Surrogate-model predictions

monoclinic HfO2, complex of lutetium in place of one hafnium atom and interstitial nitrogen | ML-estimated HSE06 | complex binding energy with E_F at mid-gap -0.04 eV
silicon, Te on Si's site next to interstitial Cu | ML-estimated HSE06 | pair binding energy (Te_Si(0) + Cu_i(0) → Te_Si–Cu_i(0)) 0.61 eV
tetragonal SnO, C_Sn-Ta_Sn pair | estimated HSE06 | stabilization energy of the pair in C_Sn(+2) + Ta_Sn(+1) → C_Sn–Ta_Sn(+3) 0.01 eV
HfZrO4 in Pc, empty Zr lattice site with Cd substituting for Zr as its nearest neighbour, an ordered alloy | estimated HSE06 | binding energy (attraction positive) for Cd_Zr(-2) + v_Zr(-1) → Cd_Zr–v_Zr(-3) 0.22 eV
alpha-Al2O3 in R-3c, Li on Al's site next to interstitial Li | ML-predicted HSE06 | binding energy of the 0 complex 1.11 eV
monoclinic Ga2O3, one As atom in place of a host O atom directly beside substitutional Zr on the Ga site | estimated HSE06 | binding energy of the pair in charge state +1 -0.25 eV
zinc-blende GaAs in F-43m, substitutional Lu on the Ga site in the first coordination shell of C at a site normally held by Ga | surrogate HSE06 | pair binding energy at total charge 0 0.4 eV
Si2N2O in Cmc21, Nb_Si substitutional defect with Ag substituting for Si as its nearest neighbour | estimated HSE06 | binding energy for Ag_Si(-1) + Nb_Si(+1) → Ag_Si–Nb_Si(0) 1.36 eV
Cu2O in Pn-3m, extra, interstitial Cl atom beside As on the Cu site | surrogate HSE06 | binding energy of the 0 complex 0.83 eV
4H-SiC, Sc on Si's site next to interstitial H | ML-estimated HSE06 | binding energy of the neutral pair 3.55 eV
monoclinic ZrO2, As_Zr-La_Zr complex | ML-HSE06 | binding energy (positive if they attract) (As_Zr(-3) + La_Zr(-1) → As_Zr–La_Zr(-4)) -0.15 eV
rutile SnO2, C at a site normally held by O next to C at a site normally held by Sn | estimated HSE06 | stabilization energy of the pair in C_O(+4) + C_Sn(0) → C_O–C_Sn(+4) 3.88 eV